ML-r2SCAN+D3 gives amorphous Ge41As7Si18Se34 (remark: a learned potential made the glass) a predicted gap without tail states of 1.37 eV.